Machine-learning estimates, not calculations

Crystal & Method & Work of separation [J/m²] \\
\hline
FeSe$_2$ (001)/hexagonal MoS$_2$ (0001) interface & surrogate r²SCAN+rVV10 & 0.38 \\